Estimates for ideal, clean interfaces

Task: estimate the ML-r2SCAN+rVV10 result for Pm-3m Pd3Sn(100) on Pnma SnS(100) (remark: this method failed a lab check: work of separation).
Answer: work of separation 1.73 J/m^2

Q: What does ML-r2SCAN+rVV10 give for ThNiSn(100) covered by Pd₁₃Te₃(100) (remark: this method failed a lab check: work of separation)?
A: The work of separation is 2.99 J/m^2.

Task: estimate the ML-r2SCAN+rVV10 result for ZrSe₂(0001) covered by hexagonal C(0001) (remark: this method failed a lab check: work of separation).
Answer: work of separation 0.34 J/m^2

Q: What does ML-r2SCAN+rVV10 give for GeSe(100) covered by CuPN₂(101)?
A: The work of separation is 0.97 J/m^2.

Q: What does ML-r2SCAN+rVV10 give for Y₂BiO₂(001) covered by V₂GaC(0001)?
A: The work of separation is 2.99 J/m^2.

Task: estimate the ML-r2SCAN+rVV10 result for Fm-3m Co2MnSi(111) on Pm-3m HoRh(100).
Answer: work of separation 4.57 J/m^2

Q: What does ML-r2SCAN+rVV10 give for PtGe₂(010) covered by Ta₄N₅(100)?
A: The work of separation is 1.97 J/m^2.

Task: estimate the ML-r2SCAN+rVV10 result for Fm-3m Cu(111) on Fmmm Rb2P3(111) (remark: this method failed a lab check: work of separation).
Answer: work of separation 0.89 J/m^2